ML-HSE06 + SOC predicts that the AlAs0.5Sb0.5–AlAs0.125Sb0.875 heterointerface grown on GaSb(001) (remark: this method failed a lab check) has a conduction-band offset (AlAs0.125Sb0.875 minus AlAs0.5Sb0.5) of 0.31 eV. ML-DFT (r2SCAN) gives a neutral V vacancy in V2Si3 (P-3m1) (V-rich) an E_f of 2.44 eV. ML-DFT (r2SCAN) predicts that AlSn/a-SiO2 (remark: a learned potential made the glass) has a rigid work of separation of 0.26 J/m². ML-r2SCAN with HSE06 band edges gives Sm at the Lu position (Sm(Lu)) in rhombohedral Lu3GaO6 (R-3, No. 148) (growth conditions giving the lowest defect formation energy) (remark: further charges may be stable) a ΔH_f (E_F = E_VBM + E_g/2) of 0.33 eV.